## Na2GdO4 (I4/mmm, no. 139)
ML-r2SCAN results
quasi-static Q_LSPR (−ε1/ε2) at 633 nm: 1.16

## Mg4In3Ga (R-3m, no. 166)
ML-r2SCAN results
quasi-static Q_LSPR (−ε1/ε2) at 633 nm: 0.98

## MgAu3Al2 (C2/m, no. 12)
ML-r2SCAN results
quasi-static Q_LSPR (−ε1/ε2) at 633 nm: 0.74

## Ca2PdFe3 (Pmmn, no. 59)
ML-r2SCAN results
quasi-static Q_LSPR (−ε1/ε2) at 633 nm: 0.19

## Ag5PdAu4 (P4/mmm)
ML-r2SCAN results
quasi-static Q_LSPR (−ε1/ε2) at 633 nm: 2.24

## Y5RuGa2 (I4/mcm, no. 140)
ML-r2SCAN results
quasi-static Q_LSPR (−ε1/ε2) at 633 nm: 0.14

## Ba2CaAu (P-31m, no. 162)
ML-r2SCAN results
quasi-static Q_LSPR (−ε1/ε2) at 633 nm: 0.99

## Ca2YPt4Ga3 (P-4m2)
ML-r2SCAN results
quasi-static Q_LSPR (−ε1/ε2) at 633 nm: 0.41

## MgVRh2 (P4/mmm, no. 123)
ML-r2SCAN results
quasi-static Q_LSPR (−ε1/ε2) at 633 nm: 0.03

## BaCa4Zn (P3m1, no. 156)
ML-r2SCAN results
quasi-static Q_LSPR (−ε1/ε2) at 633 nm: 1.18

## La3Pd4In7 (C2/m, no. 12)
ML-r2SCAN results
quasi-static Q_LSPR (−ε1/ε2) at 633 nm: 0.53

## NiAu2In2Bi2 (C2/m, no. 12)
ML-r2SCAN+rVV10 results
quasi-static Q_LSPR (−ε1/ε2) at 633 nm: 0.47

## Sr3GdNb12 (P6_3/mcm, no. 193)
ML-r2SCAN results
quasi-static Q_LSPR (−ε1/ε2) at 633 nm: 0.20

## Te3Cu (P4/mmm)
ML-r2SCAN results
quasi-static Q_LSPR (−ε1/ε2) at 633 nm: 2.85

## TiMoP4 (Immm, no. 71)
ML-r2SCAN results
quasi-static Q_LSPR (−ε1/ε2) at 633 nm: 0.04

## Mg5ZnCuAgAu (P4/nmm, no. 129)
ML-r2SCAN results
quasi-static Q_LSPR (−ε1/ε2) at 633 nm: 1.43

## Y12ZnAg7Rh12 (P-1)
ML-r2SCAN results
quasi-static Q_LSPR (−ε1/ε2) at 633 nm: 0.15

## Na2Y3Fe5Pd3Au2 (Pmm2, no. 25)
ML-r2SCAN results
quasi-static Q_LSPR (−ε1/ε2) at 633 nm: 0.19

## ScZr2Co9 (P4/mmm)
ML-r2SCAN results
quasi-static Q_LSPR (−ε1/ε2) at 633 nm: 0.01

## Ca4Zr3Sc4Zn8In3 (Immm)
ML-r2SCAN results
quasi-static Q_LSPR (−ε1/ε2) at 633 nm: 0.19

## Ca3GaIn (Cmcm)
ML-r2SCAN results
quasi-static Q_LSPR (−ε1/ε2) at 633 nm: 1.12

## ScNbAl (C2/m, no. 12)
ML-r2SCAN results
quasi-static Q_LSPR (−ε1/ε2) at 633 nm: 0.08

## MgCoSi (P4/nmm, no. 129)
ML-r2SCAN results
quasi-static Q_LSPR (−ε1/ε2) at 633 nm: 0.24

## Sr5Fe2Ag (I4/mcm, no. 140)
ML-r2SCAN results
quasi-static Q_LSPR (−ε1/ε2) at 633 nm: 0.45